Estimated by a model fitted to DFT

Calculations on the Cu_Ga–Sc_Ga center in hexagonal GaN with ML-HSE06 yield a pair binding energy (> 0 is attractive) for Cu_Ga⁻² + Sc_Ga⁰ ⇌ (Cu_Ga–Sc_Ga)⁻² of 0.08 eV.